compound & symmetry & theory & luminous transmittance of a 10 nm thick film [%] \\
\hline
Y16Mg3Rh4Al & P4_2mc & ML-r²SCAN & 29 \\
Sr2Au7Ga2 & C2/m & ML-r²SCAN & 36 \\